Surrogate-model predictions

Q: What does ML-r2SCAN+rVV10 give for I-4 ZnIn2Se4(001) on F-43m AlP(110)?
A: The work of separation (WoS) is 0.85 J/m2.

Task: estimate the ML-r2SCAN+rVV10 result for Fm-3m LiCl(100) on I4mm BaSrTi2O6(110) [perovskite (100)].
Answer: work of separation (WoS) 0.52 J/m2

Task: estimate the ML-r2SCAN+rVV10 result for a film of YCu5(0001) on tetragonal ZrO2(001) (remark: this method failed a lab check: work of separation).
Answer: work of separation (WoS) 1.56 J/m2

Task: estimate the ML-r2SCAN+rVV10 result for P3121 GeO2(10-10) on Fd-3m ZnAl2O4(111).
Answer: work of separation (WoS) 2.68 J/m2

Q: What does ML-r2SCAN+rVV10 give for the interface between Ir(001) and Al2SiO5(001) (remark: this method failed a lab check: a work of adhesion's change between two substrates)?
A: The interfacial cleavage energy is 1.28 J/m2.

Q: What does ML-r2SCAN+rVV10 give for a film of Li3As(0001) on CaF2(111)?
A: The work of separation (WoS) is 0.56 J/m2.

Task: estimate the ML-r2SCAN+rVV10 result for a film of Pt3Ge(101) on W5Si3(101).
Answer: work of separation (WoS) 3.77 J/m2

Q: What does ML-r2SCAN+rVV10 give for Fd-3m LuIr2(100) on P4/nmm LaOCl(001) (remark: this method failed a lab check: work of separation)?
A: The work of separation (WoS) is 0.66 J/m2.

Task: estimate the ML-r2SCAN+rVV10 result for a film of Nb(111) on W5Si3(101).
Answer: work of separation (WoS) 4.48 J/m2

Task: estimate the ML-r2SCAN+rVV10 result for a film of TiRu(111) on VB(001).
Answer: work of separation (WoS) 5.06 J/m2

Q: What does ML-r2SCAN+rVV10 give for I-4 Zr3Te(101) on P63/mmc WSe2(0001) (remark: this method failed a lab check: work of separation)?
A: The work of separation (WoS) is 0.83 J/m2.

Task: estimate the ML-r2SCAN+rVV10 result for a film of Cu3Sn(100) on B13C2(0001).
Answer: work of separation (WoS) 2.88 J/m2